Rough figures, taken from calculations and perturbed at random

baddeleyite-type hafnium oxide, (La_Hf–Hᵢ) defect complex; approximate HSE; Eb for La_Hf× + Hᵢ• → (La_Hf–Hᵢ)• (> 0 is attractive): 0.13 eV
4H-silicon carbide (space group P6₃mc, #186), (C_Si–Nᵢ) defect complex; approximate HSE (remark: C_Si–N_i(0) can rearrange into a lower defect; C_Si–N_i can rearrange into a lower defect; N_i can rearrange into a lower defect); Eb for neutral pair from neutral constituents (> 0 is attractive): 1.9 eV
alpha-alumina, (Ge_Al–Oᵢ) defect complex; approximate HSE; Eb for Ge_Al′ + Oᵢ′′ → (Ge_Al–Oᵢ)′′′ (> 0 is attractive): 0.28 eV
monoclinic zirconia, (Nb_Zr–Fᵢ) defect complex; approximate HSE (remark: Nb_Zr–F_i can rearrange into a lower defect; the host may rearrange around F_i(0); F_i can rearrange into a lower defect); Eb for Nb_Zr• + Fᵢ× → (Nb_Zr–Fᵢ)• (> 0 is attractive): -0.33 eV
boron nitride (space group F-43m, #216), (Be_B–Mg_B) defect complex; approximate HSE; Eb for Be_B′ + Mg_B• → (Be_B–Mg_B)× (> 0 is attractive): 0.46 eV
wurtzite GaN (space group P63mc), C on N's site next to Si on Ga's site; approximate HSE; Eb for C_N′ + Si_Ga• → (C_N–Si_Ga)× (> 0 is attractive): 0.34 eV
aluminum nitride, (C_N–Mg_Al) defect complex; approximate HSE; Eb for n-type limit, EF = Ec (> 0 is attractive): -0.88 eV
zinc-blende GaAs (space group F-43m), As on Ga's site next to Sn on Ga's site; approximate HSE; Eb for As_Ga•• + Sn_Ga• → (As_Ga–Sn_Ga)••• (> 0 is attractive): -0.68 eV